Machine-learning estimates for known or invented materials (not first-principles results)

ML-r²SCAN run on Cu6Zn2TiO10 (010) (space group Cmmm, orthorhombic), from the bulk band edges finished: ionisation energy = 5.50 eV
ML-HSE run on BaP2O6 (010) (space group C2/c, monoclinic), from the bulk band edges finished: ionisation energy = 9.57 eV
ML-HSE run on ZnCsF3 (310) (space group Pm-3m, cubic), from the bulk band edges finished: ionisation energy = 8.14 eV
ML-r2SCAN+rVV10 run on Li11ZrAs5 (space group Cm), (010) surface, from the bulk band edges finished: ionisation energy = 3.86 eV
ML-HSE run on Sm2SeS2 (211) (space group P2_1/c, monoclinic), from the bulk band edges (remark: 4f levels left out) finished: ionisation energy = 5.82 eV
ML-r²SCAN run on LaGa3B4O12 (112) (space group P1, triclinic), from the bulk band edges finished: ionisation energy = 7.48 eV
ML-HSE run on BaAsO2Cl (010) (space group Cmcm, orthorhombic), from the bulk band edges finished: ionisation energy = 6.64 eV
ML-HSE run on NaTiTeO6 (space group C2/c), (31-1) surface, from the bulk band edges finished: ionisation energy = 8.33 eV
ML-r2SCAN+rVV10 run on TlBaPS4 (space group Pna21), (100) surface, from the bulk band edges finished: ionisation energy = 5.34 eV
ML-r²SCAN run on Zn3BeTe4 (102) (space group I-42m, tetragonal), from the bulk band edges finished: ionisation energy = 5.37 eV
ML-HSE run on CrBaAs2O7 (001) (space group P2_1/c, monoclinic), from the bulk band edges finished: ionisation energy = 5.43 eV
ML-r2SCAN+rVV10 run on C6H2Br3OTl (001) (space group C2/c, monoclinic), from the bulk band edges finished: ionisation energy = 5.22 eV
ML-HSE run on BaHgO2 (10-17) (space group R-3m, rhombohedral), from the bulk band edges finished: ionisation energy = 5.18 eV
ML-r2SCAN+U run on CoNaCl4 (104) (space group P4_2/nmc, tetragonal), from the bulk band edges finished: ionisation energy = 7.81 eV
ML-r2SCAN+U run on Al8Fe3Mg9Si12O48 (010) (space group P1, triclinic), from the bulk band edges finished: ionisation energy = 5.48 eV
ML-r2SCAN+U run on V4MnO8 (001) (space group C2, monoclinic), from the bulk band edges finished: ionisation energy = 4.47 eV
ML-HSE run on AgNaSiF6 (100) (space group Pna2_1, orthorhombic), from the bulk band edges finished: ionisation energy = 7.84 eV
ML-HSE run on MgNb2O6 (space group Pmma), (001) surface, from the bulk band edges finished: ionisation energy = 8.49 eV
ML-HSE run on TiPbO4 (111) (space group P4/nbm, tetragonal), from the bulk band edges finished: ionisation energy = 8.01 eV
ML-r²SCAN run on InTbO3 (001) (space group Pnma, orthorhombic), from the bulk band edges (remark: 4f levels left out) finished: ionisation energy = 5.82 eV
ML-HSE run on W2Ca2O7 (110) (space group I4_1/a, tetragonal), from the bulk band edges finished: ionisation energy = 3.71 eV
ML-r²SCAN run on Nb12MoO33 (space group C2), (001) surface, from the bulk band edges finished: ionisation energy = 7.75 eV
ML-HSE run on Mg3La2N4 (-112) (space group P-1, triclinic), from the bulk band edges finished: ionisation energy = 3.40 eV
ML-r2SCAN+U run on TiMn8Y7Te8O48 (100) (space group P-1, triclinic), from the bulk band edges finished: ionisation energy = 5.70 eV